Surrogate-model predictions

Task: estimate the ML-r2SCAN+rVV10 result for Pm-3m Pd3Sn(100) on I4/mmm WSi2(110).
Answer: separation work 4.08 J m-2

Q: What does ML-r2SCAN+rVV10 give for P4/mmm FePt(001) on P4/mmm MnGa(001)?
A: The separation work is 5.63 J m-2.

Q: What does ML-r2SCAN+rVV10 give for Os(0001) on IrO2(101) (rutile structure) (remark: this method has passed no lab check, and failed one on pairs that react)?
A: The ideal work of separation (W_sep) is 3.39 J m-2.

Task: estimate the ML-r2SCAN+rVV10 result for I41/amd LuVO4(100) on P63/mmc SrIn2P2(0001).
Answer: separation work 0.9 J m-2